ML-r²SCAN with HSE06 band edges predicts that a lithium-for-calcium substitution in CaCdO2 [Cm] (growth conditions most conducive to defect formation) (remark: further charges may be stable) has a formation energy ΔEf with the Fermi level at the center of the bandgap of 0.86 eV.